A fitted model's guesses for real and hypothetical materials (not first-principles results).

| Compound | Space group | System | Functional | Specific surface energy [J/m2] |
|---|---|---|---|---|
| BiMn<sub>2</sub>Sb(101) surface | Pmmn | - | ML-r2SCAN+rVV10 | 0.79 |
| InFe<sub>4</sub>Mn(001) surface | P-1 | - | ML-r²SCAN | 1.45 |
| Mn<sub>3</sub>P<sub>2</sub>O<sub>8</sub>(131) surface | Cmce | - | ML-r2SCAN+U | 0.79 |
| Ni<sub>3</sub>Ru<sub>2</sub>Si(10-11) surface | P6<sub>3</sub>/mmc | - | ML-r²SCAN | 2.46 |
| Zn<sub>3</sub>MnO<sub>8</sub>B<sub>2</sub>(111) surface | C2/m | - | ML-r2SCAN+U | 1.00 |
| MnFeP4O12 | C2/c | (001) surface | ML-r2SCAN+U+rVV10 | 0.82 |
| PtZnSi(110) surface | F-43m | - | ML-r2SCAN+rVV10 | 1.39 |
| Zn<sub>2</sub>Au<sub>8</sub>Cr(100) surface | C2/m | - | ML-GGA-PBEsol | 1.16 |
| Tl<sub>3</sub>B<sub>3</sub>S<sub>10</sub>(100) surface | P-1 | - | ML-r²SCAN | 0.12 |
| AlMo<sub>2</sub>C(10-10) surface | R3m | - | ML-r²SCAN | 2.13 |
| Mn<sub>2</sub>Ni<sub>3</sub>Zn<sub>8</sub>O<sub>13</sub>(13-2) surface | P1 | - | ML-r2SCAN+U | 1.12 |
| Zn<sub>6</sub>Al<sub>3</sub>Na<sub>3</sub>Sb<sub>4</sub>Te<sub>18</sub>(010) surface | P2<sub>1</sub>/m | - | ML-r2SCAN+rVV10 | 0.36 |